Surrogate-model predictions

With ML-r2SCAN, we obtain for Li migration by the vacancy mechanism in SiC [P63mc] (4H, on C's site, paired with a vacancy of C, charge +1) a migration energy of 4 eV.